Machine-learning estimates for real and hypothetical materials (not simulated directly):

compound; method; remark; hole barrier from the first layer into the second [eV]
β-Al0.25In0.25Ga1.5O3/β-AlGaO3 heterojunction on a (010) β-Al0.5Ga1.5O3 substrate; an ML model of a dielectric-dependent hybrid with spin–orbit coupling; this method failed a lab check; 0.04
β-(Al0.375Ga0.625)2O3/β-Al0.75In0.25GaO3 heterojunction on a (001) β-Al0.25In0.25Ga1.5O3 substrate; an ML model of a dielectric-dependent hybrid with spin–orbit coupling; this method failed a lab check; 0.01
β-Al0.5In0.5GaO3/β-Al0.25In0.5Ga1.25O3 on β-Lu2O3(−201); an ML model of a dielectric-dependent hybrid with spin–orbit coupling; this method failed a lab check; 0.05
lanthanum lutetium oxide/strontium hafnate heterojunction on a (001) Ba0.5Pb0.5Zr0.5Sn0.5O3 substrate; an ML model of a dielectric-dependent hybrid with spin–orbit coupling; this method failed a lab check; 0.82
LaLuO3/Ba0.5Ca0.5Zr0.25Hf0.75O3 on PbSnO3(001); an ML model of a dielectric-dependent hybrid with spin–orbit coupling; this method failed a lab check; 0.91
Ba0.5Pb0.5TiO3/PbHf0.25Ge0.75O3 heterojunction on a (001) KTaO3 substrate; an ML model of a dielectric-dependent hybrid with spin–orbit coupling; this method failed a lab check; 0.04
β-(In0.25Ga0.75)2O3/β-Al0.5In0.25Ga1.25O3 heterojunction on a (−201) β-Ga2O3 substrate; an ML model of a dielectric-dependent hybrid with spin–orbit coupling; this method failed a lab check; 0.17
barium stannate/K0.5Ag0.5Nb0.75Sb0.25O3 heterojunction on a (001) PbSnO3 substrate; an ML model of a dielectric-dependent hybrid with spin–orbit coupling; this method failed a lab check; -0.60